1. orthorhombic Au2GeSi [Pcca, orthorhombic]: ML-r²SCAN vibrational contribution to the free energy at 1000 K -471 meV atom⁻¹
2. rhombohedral LaHgAsSe [R-3m, rhombohedral]: ML-r2SCAN+rVV10 vibrational contribution to the free energy at 1000 K -523 meV atom⁻¹
3. NiB48As8 [Cm]: ML-r²SCAN vibrational contribution to the free energy at 1000 K -47 meV atom⁻¹
4. triclinic Sr6Y2W3O18 [P-1, triclinic]: ML-r²SCAN vibrational contribution to the free energy at 1000 K -262 meV atom⁻¹
5. tetragonal Sr2OTe [P4/nmm, tetragonal]: ML-r2SCAN+rVV10 vibrational contribution to the free energy at 1000 K -423 meV atom⁻¹
6. rhombohedral K2Y2Ge2Te7 [R-3c, rhombohedral]: ML-r2SCAN+rVV10 vibrational contribution to the free energy at 1000 K -521 meV atom⁻¹
7. triclinic H16C9N4O [P-1, triclinic]: ML-r²SCAN vibrational contribution to the free energy at 1000 K 44 meV atom⁻¹
8. ScOsP [P-62m]: ML-r²SCAN vibrational contribution to the free energy at 1000 K -320 meV atom⁻¹